a Sc₅InGa₃(112̄2) slab (P6₃/mcm, hexagonal) was studied in ML-DFT (r2SCAN), where its work function equals 3.7 eV.
Within ML-DFT (PBEsol), the (102) surface of VSi2 (I4/mmm) is found to have a work function of 4.5 eV.
a CuCo₄Pd₅(1 1 0) slab (P4/mmm, tetragonal) was studied in ML-DFT (r2SCAN), where its work function equals 4.8 eV.
a LaRhGe(2 0 1) slab (Pnma, orthorhombic) was studied in ML-DFT (r2SCAN), where its work function equals 3.0 eV.
Within ML-DFT (r2SCAN), a W₆Ir₇(101̄4) slab (R3̄m, rhombohedral) is found to have a work function of 4.7 eV.
Within ML-DFT (r2SCAN), a SrY₂Rh₉(0001) slab (R3̄m, rhombohedral) is found to have a work function of 2.7 eV.
Within ML-DFT (r2SCAN), a Mo₂WN(0001) slab (P6̄m2, hexagonal) is found to have a work function of 5.5 eV.
a Cu₅Ti₄Al(1 2 1) slab (P4/m, tetragonal) was studied in ML-DFT (r2SCAN), where its work function equals 4.3 eV.
Within ML-DFT (PBEsol), the (100) surface of La3Sn4Bi (I4/mcm) is found to have a work function of 3.6 eV.
Within ML-DFT (PBEsol), the (100) surface of Nd3Np3O (Pnma) is found to have a work function of 3.0 eV.
The (100) surface of Ti3Bi (I4/mcm) was studied in ML-r2SCAN+rVV10, where its work function equals 3.6 eV.
Within ML-DFT (r2SCAN), a MoCo₂C(1 0 0) slab (Pbam, orthorhombic) is found to have a work function of 4.7 eV.
Within ML-DFT (r2SCAN), the (112) surface of Y2Pd4ZnGe3 (P-4m2) is found to have a work function of 4.1 eV.
an Y₆GeC₂S₃(2 0 1̄) slab (C2/m, monoclinic) was studied in ML-r2SCAN+rVV10, where its work function equals 3.5 eV.
Within ML-DFT (r2SCAN), an ordered Hf₂.₅Zr₂.₅P₄(0 1 3̄) slab (P1̄, triclinic) is found to have a work function of 3.7 eV.
Within ML-DFT (PBEsol), a BeGa₃(1 1 0) slab (Pm3̄m, cubic) is found to have a work function of 4.3 eV.
Within ML-DFT (PBEsol), an Y₅Ge₃(213̄0) slab (P6₃/mcm, hexagonal) is found to have a work function of 3.4 eV.
Within ML-DFT (r2SCAN), a MoRh₂Cu(0 1 0) slab (P2/m, monoclinic) is found to have a work function of 4.8 eV.
Within ML-DFT (r2SCAN), the (201) surface of Ta3Re4Cu (Pmmm) is found to have a work function of 4.7 eV.
The (01-12) surface of Au3MoRe5 (R-3) was studied in ML-DFT (r2SCAN), where its work function equals 4.9 eV.
a Sr₂Au₂Bi(0 1 0) slab (Cmmm, orthorhombic) was studied in ML-r2SCAN+rVV10, where its work function equals 4.3 eV.
The (001) surface of Sc4CoZn (C2/c) was studied in ML-DFT (r2SCAN), where its work function equals 3.3 eV.
a NPd₂Bi(1 0 1) slab (I4/mmm, tetragonal) was studied in ML-DFT (r2SCAN), where its work function equals 4.2 eV.
a Mo₂Sb₃P₂(1 1 1) slab (Pmm2, orthorhombic) was studied in ML-DFT (r2SCAN), where its work function equals 4.6 eV.
Within ML-DFT (r2SCAN), a SrTi₃H(1 1 1) slab (Pm3̄m, cubic) is found to have a work function of 3.3 eV.
a W₂B(2 2 1) slab (Pbcn, orthorhombic) was studied in ML-DFT (LDA), where its work function equals 5.0 eV.
Within ML-r2SCAN+rVV10, a Mg₂GaN(101̄4) slab (R3̄m, rhombohedral) is found to have a work function of 3.4 eV.
a BaPdPtGe₂(1 0 0) slab (P4/nmm, tetragonal) was studied in ML-DFT (r2SCAN), where its work function equals 3.5 eV.
Within ML-DFT (r2SCAN), a MgAu₅Ga(1 1 2) slab (P4/mmm, tetragonal) is found to have a work function of 4.7 eV.
a PdTi(101̄0) slab (P6₃/mmc, hexagonal) was studied in ML-DFT (r2SCAN), where its work function equals 4.1 eV.
Within ML-DFT (r2SCAN), a Ta₃CoB₅(0001) slab (R32, rhombohedral) is found to have a work function of 4.5 eV.
Within ML-DFT (PBEsol), a Mo₄Tl₃(1 1 4) slab (I4/mmm, tetragonal) is found to have a work function of 4.0 eV.